Surrogate-model predictions

| Compound | Theory | Remark | Ideal work of separation [J m-2] |
|---|---|---|---|
| Rh(001)/TiB(101) interface | ML-estimated r²SCAN+rVV10 | this method has passed no lab check, and failed one on pairs that react | 5.33 |
| W(110)/BaWO4(101) interface | ML-estimated r²SCAN+rVV10 | this method failed a lab check: a work of adhesion's change between two substrates | 0.63 |
| Immm LiC(101) deposited on Pm-3m ScF3(110) | ML-estimated r²SCAN+rVV10 | - | 0.42 |
| Fm-3m Al(111) deposited on Fm-3m RbBr(100) | ML-estimated r²SCAN+rVV10 | this method failed a lab check: work of separation | 0.25 |
| Al(001)/diamond-type C(001) interface | ML-estimated r²SCAN+rVV10 | this method failed its lab check | 2.72 |
| P63/mmc Zr2InN(0001) deposited on P63/mmc BaAgSb(0001) | ML-estimated r²SCAN+rVV10 | this method failed a lab check: work of separation | 0.77 |
| R-3m NaTmS2(10-14) on R-3m NaInS2(10-14) | ML-estimated r²SCAN+rVV10 | - | 1.08 |
| C2/m TaSb2(10-1) deposited on I4/mmm In(101) | ML-estimated r²SCAN+rVV10 | - | 0.92 |